formula & space group & case & functional & remark & result \\
\hline
Pm-3m HoTl(111) contact to Fddd RuGa2(010) & - & - & ML-r2SCAN+rVV10 with HSE06 band edges & this method failed a lab check; 4f levels left out & Ec − EF at the interface 0.8 eV \\
CaY4Ge3O13 & P63, no. 173 & - & ML-r2SCAN meta-GGA & - & static εr 16 \\
BaDy8Ni7Pd8 & P-62m, no. 189 & - & ML-r2SCAN meta-GGA & - & K0 94 GPa \\
chalcopyrite lithium aluminum telluride & - & vanadium on the lithium site & ML-r2SCAN+rVV10 with HSE06 band edges & further charges may be stable & ε(+/0) − Ev 1.9 eV \\